These calculated values have been blurred a little, so none is exact

- α-quartz germania (P3121), vacancy-assisted diffusion of substitutional carbon on oxygen sites, charge state -2: approximate DFT-r2SCAN barrier to migration in the [0 0 1] direction 2.48 eV
- c-boron arsenide, complex formed by silicon at the boron position and an arsenic-on-boron antisite (SiB–AsB): approximate DFT-HSE06 E_b for As_B^{0} + Si_B^{1+} + e⁻ -> (As_B–Si_B)^{0} (isolated defects minus complex) 0.33 eV
- aluminum nitride, complex formed by lithium at the aluminum position and carbon at the nitrogen position (LiAl–CN): approximate DFT-HSE06 (remark: C_N–Li_Al(+3) can rearrange into a lower defect; C_N–Li_Al can rearrange into a lower defect) E_b for C_N^{1+} + Li_Al^{1+} + h⁺ -> (C_N–Li_Al)^{3+} (isolated defects minus complex) 5.39 eV
- tetragonal SrTiO3 (I4/mcm), vacancy of Ti next to interstitial H: approximate DFT-HSE06 (remark: sensitive to the host's soft mode; the perfect host can distort, which the reference lacks; the host may rearrange around v_Ti–H_i(0); the host may rearrange around v_Ti(0); v_Ti can rearrange into a lower defect) E_b for neutral pair from neutral constituents (isolated defects minus complex) 3.23 eV
- HfZrO4 (Pc), Sc on Hf's site next to Sr on Hf's site, an ordered alloy: approximate DFT-HSE06 (remark: the host may rearrange around Sc_Hf–Sr_Hf(+2); the host may rearrange around Sc_Hf–Sr_Hf(+1)) (2+/1+) level relative to the valence band maximum 0.34 eV
- monoclinic hafnia (P21/c), complex formed by lutetium at the hafnium position and carbon at the oxygen position (LuHf–CO): approximate DFT-HSE06 (remark: the host may rearrange around C_O–Lu_Hf(+5); C_O–Lu_Hf(+5) may not be converged) (5+/3+) level relative to the valence band maximum 1.77 eV
- silicon, complex formed by an interstitial fluorine atom and gold at a substitutional site (F_i–Au_Si): approximate DFT-HSE06 E_b for Au_Si^{1-} + F_i^{1+} -> (Au_Si–F_i)^{0} (isolated defects minus complex) 0.58 eV
- hexagonal lanthana, complex formed by the oxygen self-interstitial and aluminum at the lanthanum position (O_i–Al_La): approximate DFT-HSE06 (remark: the host may rearrange around Al_La–O_i(+2); the host may rearrange around O_i(+2)) E_b for Al_La^{0} + O_i^{2+} -> (Al_La–O_i)^{2+} (isolated defects minus complex) 0.4 eV